# A fitted model's guesses (not first-principles results)

1. Zr2CoNiGe4 in Pm, No. 6: ML-HSE06 predicted bandgap energy 0.00 eV
2. Fe (110)–1L-α-In2Se3 (tetrahedral In down) interface: ML-r2SCAN+rVV10 with HSE06 band edges (remark: this method failed a lab check) n-SBH 0.36 eV
3. crystalline NbTiN2–a-HfSiO4 interface: ML-r²SCAN (remark: a learned potential made the glass) rigid work of separation 1.06 J m⁻²
4. a-Zr82Ca12B3P3: ML-r²SCAN (remark: a learned potential made the glass) volumetric mass density 5.58 g/cm^3
5. BeMoO4 (beryllium molybdate) in P2_1/c, No. 14: ML-HSE06 high-frequency relative permittivity 2.84
6. CaZrO3 (calcium zirconium oxide) in R-3c, No. 167, Zr-on-Ca antisite defect (Zr_Ca): ML-DD-RSH-CAM (remark: further charges may be stable) (+/0) CTL above the VBM 6.16 eV
7. melt-quenched amorphous Ge29Se55Te16: ML-r2SCAN+rVV10 (remark: a learned potential made the glass) volumetric mass density 4.42 g/cm^3
8. MgZr6NiGe10 in I4mm, No. 107: ML-r²SCAN intrinsic resistivity at 300 K 41.5 uOhm cm
9. Ca8As5At in I-4: ML-r2SCAN+rVV10 predicted bandgap energy 1.83 eV
10. hexagonal YGa2 (11-20) on a cubic CsPbF3 (100) substrate, lattice match 2: ML-r2SCAN+rVV10 with HSE06 band edges (remark: this method failed a lab check) n-SBH 1.34 eV
11. Nb2V3P2 in C2/m: ML-r²SCAN ΔHf -0.75 eV per atom
12. CaYF5 in C2/c, No. 15: ML-r²SCAN ΔHf -3.92 eV per atom